Surrogate-model predictions

1. Re(0001) on TiAl-ended Ti3AlC(001) (antiperovskite structure): surrogate r2SCAN+rVV10 (remark: this method has passed no lab check, and failed one on pairs that react) work of interfacial separation per unit area 4.02 J m⁻²
2. interface between Co(0001) and corundum-type Ga$_{2}$O$_{3}$(0001): surrogate r2SCAN+rVV10 (remark: this method failed a lab check: a work of adhesion's change between two substrates) work of interfacial separation per unit area 1.31 J m⁻²
3. Pnma Ca2SiO4(110) on Pbcm CaNb2O4(011): surrogate r2SCAN+rVV10 interface separation energy 1.32 J m⁻²
4. Nb$_{3}$B$_{2}$(110) (P4/mbm) grown on RuB$_{2}$(100) (Pmmn): surrogate r2SCAN+rVV10 interface separation energy 4.55 J m⁻²
5. Zr$_{5}$Te$_{4}$(100) (I4/m) grown on TiAl$_{3}$(001) (I4/mmm): surrogate r2SCAN+rVV10 interface separation energy 1.26 J m⁻²
6. CaCO$_{3}$(10-11) (R-3c) grown on RbLuSe$_{2}$(10-14) (R-3m): surrogate r2SCAN+rVV10 interface separation energy 0.65 J m⁻²
7. interface between Ag(001) and NiSi$_{2}$(110): surrogate r2SCAN+rVV10 (remark: this method has passed no lab check, and failed one on pairs that react) work of interfacial separation per unit area 2.05 J m⁻²
8. SnO$_{2}$(101) (P4$_{2}$/mnm) grown on FeP$_{2}$(010) (Pnnm): surrogate r2SCAN+rVV10 interface separation energy 2.42 J m⁻²
9. Hf$_{3}$Ge$_{2}$(100) (P4/mbm) grown on YAg(111) (Pm-3m): surrogate r2SCAN+rVV10 interface separation energy 2.68 J m⁻²
10. Fd-3m YRh2(111) on Cmc21 Al4CO4(110): surrogate r2SCAN+rVV10 (remark: this method failed a lab check: work of separation) interface separation energy 2 J m⁻²
11. HfSi(001) (Pnma) grown on TaNi$_{2}$(110) (I4/mmm): surrogate r2SCAN+rVV10 interface separation energy 3.7 J m⁻²
12. Pd$_{3}$Sn(110) (Pm-3m) grown on NaYS$_{2}$(0001) (R-3m): surrogate r2SCAN+rVV10 (remark: this method failed a lab check: work of separation) interface separation energy 0.89 J m⁻²
13. IrGe$_{4}$(10-10) (P3$_{1}$21) grown on YCuS$_{2}$(100) (Pnma): surrogate r2SCAN+rVV10 (remark: this method failed a lab check: work of separation) interface separation energy 0.88 J m⁻²
14. CsS(010) (Immm) grown on Cu$_{2}$O(111) (Pn-3m): surrogate r2SCAN+rVV10 interface separation energy 0.85 J m⁻²
15. TaN(10-10) (P-62m) grown on ZrW$_{2}$(110) (Fd-3m): surrogate r2SCAN+rVV10 interface separation energy 4.78 J m⁻²
16. Fe$_{2}$O$_{3}$(10-11) (R-3c) grown on BaTe(100) (Fm-3m): surrogate r2SCAN+rVV10 interface separation energy 1 J m⁻²